# Predictions of a model fitted to DFT for materials that may not exist (not first-principles results)

Calculations on an Al$_{0.5}$Ga$_{0.5}$As$_{0.625}$P$_{0.375}$/AlAsP (P content 68.75%) heterostructure, coherently strained to (001)-oriented GaAs$_{0.25}$P$_{0.75}$ with ML-HSE06 + SOC (remark: this method failed a lab check) yield an E$_c$(AlAs$_{0.3125}$P$_{0.6875}$) - E$_c$(Al$_{0.5}$Ga$_{0.5}$As$_{0.625}$P$_{0.375}$) of -0.3 eV. With ML-r²SCAN+rVV10 with HSE06 band edges, we obtain for S on F's site in BaSb2F12 in P-1 (remark: further charges may be stable) a (0/+1) donor level above the valence band of 3.7 eV.